## strontium beryllium indium chloride (SrBeInCl5) (C2/c, No. 15)
ML-r2SCAN+rVV10 results
estimated minimum direct band gap: 4.30 eV

## CrNbF6 (P-1)
ML-HSE06 results
estimated minimum direct band gap: 2.29 eV

## Ac2MnO4 (P42/ncm)
ML-HSE06 results
estimated minimum direct band gap: 2.55 eV

## HfBi2O4Te (P4/mmm)
ML-HSE06 results
estimated minimum direct band gap: 1.58 eV

## potassium vanadium tungsten sulfide (KVWS4) (Pmma, No. 51)
ML-HSE06 results
estimated minimum direct band gap: 1.60 eV

## CsAgGeF6 (P-31c, No. 163)
ML-r2SCAN results
estimated minimum direct band gap: 3.38 eV

## CuTiMoO6 (Cmm2)
ML-r2SCAN+U results
estimated minimum direct band gap: 1.55 eV

## B2SbAsO8 (P1)
ML-HSE06 results
estimated minimum direct band gap: 4.66 eV